Predictions of a model fitted to DFT for real and hypothetical materials (not simulated directly).

[ML-r2SCAN+rVV10] double-layer LaCl3 (remark: this method failed a lab check): work of adhesion = 0.312 J/m2
[ML-r2SCAN] Cu4CoTlSrO5 (P21212): estimated bandgap energy = 0.91 eV
[ML-HSE06 with spin–orbit coupling] InAlAs (43.75% In)–Al0.25Ga0.75As0.5Sb0.5 heterointerface grown on In0.125Al0.875Sb(001) (remark: this method failed a lab check): conduction-band edge of Al0.25Ga0.75As0.5Sb0.5 above that of In0.4375Al0.5625As = 0.01 eV
[ML-r2SCAN] Ga-Ti-O-N glass (cation ratio Ga:Ti = 86:14, N/(N+O) = 0.34) (remark: a learned potential made the glass): estimated energy gap including band tails = 2.37 eV
[ML-PBEsol] Ti2Zr2MgBa3N8 (P-1): enthalpy of formation = -1.36 eV atom⁻¹
[ML-r2SCAN] boron in ruthenium at 700 K: free energy of solute segregation to grain boundaries = -1.63 eV
[ML-HSE06 with spin–orbit coupling] In0.6875Ga0.3125As/In0.0625Al0.9375As on In0.25Al0.75As(001) (remark: this method failed a lab check): valence-band edge of In0.6875Ga0.3125As above that of In0.0625Al0.9375As = 0.60 eV
[ML-r2SCAN and r2SCAN+rVV10] CaIn2Te4 (P-1): clamped-ion dielectric permittivity ε(∞) = 7.93
[ML-r2SCAN+rVV10] GeSiSe4 (P213): directionally averaged lattice thermal conductivity κ_l at 300 K for a monoisotopic composition (Peierls–Boltzmann equation, r2SCAN) = 0.88 W/m·K
[ML-r2SCAN] SnNiZr (P-62c), (Ni_Sn + Sn_Ni) defect complex, charge: 0: ΔE for site exchange of a nearby atom pair = 2.67 eV
[ML-r2SCAN] Mg6Sc2AlB3O15 (Cmm2): clamped-ion permittivity ε_∞ computed with the r2SCAN functional = 3.19
[ML-r2SCAN] interface between CuZr and Al2O3 (remark: a learned potential made the glass; this method failed a lab check): effective gate work function φ_m,eff = 3.73 eV
[ML-r2SCAN] HfRh/InP(001) metal-semiconductor junction: energy per unit interface area = 0.11 J/m2
[ML-r2SCAN] a-SiO2/a-HfO2 interface with Ga–Nb oxide interlayer (cation ratio 50:50, total cation dose 10.9×10¹⁴ cm⁻²) (remark: a learned potential made the glass; this method failed a lab check; the HfO2 is largely crystalline): V_t shift = 0.001 V
[ML-HSE06] NdInTe2 (R-3m): enthalpy of formation = -1.18 eV atom⁻¹
[ML-HSE06] V3Bi2Cs3O12 (C2/c): clamped-ion dielectric permittivity ε(∞) = 3.57
[ML-r2SCAN on a learned potential's paths] NbO(PO4) (P212121), Nb migration by the vacancy mechanism, charge: 3, path: the easiest: activation energy for migration = 2.37 eV
[ML-r2SCAN with HSE06 band edges] Ta3Sb/O-terminated diamond(001) metal-semiconductor junction (remark: this method failed a lab check): Schottky barrier Φ_n = 2.88 eV
[ML-r2SCAN] amorphous SiO2/HfO2 interface modified by an oxide layer of 75 at.% Sc and 25 at.% Mg on a cation basis (remark: a learned potential made the glass; this method failed a lab check; the HfO2 is largely crystalline): V_t shift = -0.185 V
[ML-r2SCAN] SnTlRbF6 (P-31c): electron effective mass m* = 0.87 m0
[ML-r2SCAN] Y4La4SbP6 (I4/mcm): shear modulus = 46.9 GPa
[ML-r2SCAN] Mg3PdIn (C2/m): shear modulus = 25.3 GPa
[ML-r2SCAN+rVV10 with HSE06 band edges] I4/mmm TaNi2(001) on P3221 SiO2(10-10), fit 3 (remark: this method failed a lab check): Schottky barrier Φ_n = 3.41 eV
[ML-r2SCAN] Al-Si-Hf-O-N glass (cation ratio Al:Si:Hf = 59:34:7, N/(N+O) = 0.6) (remark: a learned potential made the glass): low-frequency dielectric constant = 10.0
[ML-r2SCAN+rVV10 with HSE06 band edges] Nb(110) contact to rhombohedral GeTe(11-20), coincidence cell 2 (remark: this method failed a lab check): Schottky barrier Φ_n = 0.46 eV
[ML-r2SCAN+rVV10] Bi(0001)/Pt-terminated PtCoO2(0001) (delafossite type) (remark: this method failed a lab check): interfacial work of separation = 2.80 J/m2
[ML-r2SCAN] Bi2ThLaKAs (102) surface (P4/nmm): surface energy σ = 0.52 J/m2
[an ML model of a dielectric-dependent hybrid with spin–orbit coupling] NaSbO3/BaSnO3 on BaSnO3(001) (remark: this method failed a lab check): valence-band edge of NaSbO3 above that of BaSnO3 = 0.16 eV
[ML-r2SCAN] PbIn3Sc2F13 (Cc): clamped-ion dielectric permittivity ε(∞) = 3.08
[ML-HSE06 with spin–orbit coupling] In0.1875Al0.125Ga0.6875As–InAlAs (12.5% In) heterointerface grown on In0.0625Al0.875Ga0.0625As(001) (remark: this method failed a lab check): conduction-band edge of In0.125Al0.875As above that of In0.1875Al0.125Ga0.6875As = 0.30 eV
[ML-r2SCAN with HSE06 band edges] Sc2CO5 (C2), Zr_Sc defect (remark: further charges may be stable): (+/0) charge transition level above the VBM = 4.87 eV
[ML-r2SCAN] SnCaI4 (P2/m): shear modulus = 5.1 GPa